Calculated results with some random noise added

With approximate HSE06, we obtain for migration of the C_{N}–V_{N} pair in β-Si3N4 (net charge 0) (remark: In r2SCAN a form with the empty site further from the guest, or the host further rearranged, lies up to 0.4 eV below the lowest compact form; The program warned of excitonic_instability at the lowest form or on the highest hop, so an electronic state may not be the lowest; At the highest saddle the closed shell isn't the lowest electronic state) a migration energy barrier E_mig (for transport at least along [0 0 1]) of 4.92 eV.